The following values are all machine-learning estimates of the named functional's results, rather than calculations or measurements. Some random noise has been added.

For Mn at an interstitial site adjacent to Ca at a site normally held by Ge in SiGe, the complex binding energy (sum of the two neutral formation energies minus that of the neutral pair) expected from surrogate HSE06 is 2.0 eV.
The table lists the surrogate r2SCAN segregation energy for interstitial Co in the interfacial region of YIn3/Si(110) (remark: an idealized interface) as about -1.5 eV.
We report the surrogate r2SCAN segregation energy (minimum dopant energy over interface sites minus its energy within the semiconductor) for the Ti_i defect at the plane of contact between Sc2Pt (relaxed from COD 2106085) and Si(110) (remark: an idealized interface) as -1.2 eV.
Entry for the interface between NiAl(110) and molybdenum disilicide-type WSi2(001) containing 3.6 atoms of Cr per square nanometre (remark: this method has passed no lab check, and failed one on pairs that react): surrogate r2SCAN+rVV10 work of adhesion (energy per area to part the interface into relaxed surfaces, leaving the impurity where the energy is lower) = 3.5 J/m².
For a system consisting of a complex of Cl at a site normally held by Si and an interstitial Zn atom at nearest-neighbour separation in Si, the surrogate HSE06 defect binding energy (pair and separate parts all uncharged, positive means bound) is 2.8 eV.
As for TaSi2 on SiGe(110) with the Mn interstitial at the interface (remark: an idealized interface), the segregation energy (energy change on moving the dopant from inside the semiconductor to its most stable interface site) with surrogate r2SCAN comes out at -2.5 eV.
The predicted binding energy (cost of moving the two defects far apart, all species neutral) for Nb occupying one Sc site immediately neighbouring the Mg_Sc substitutional defect in Sc2O3 (Ia-3), using surrogate HSE06, is 5.1 eV.
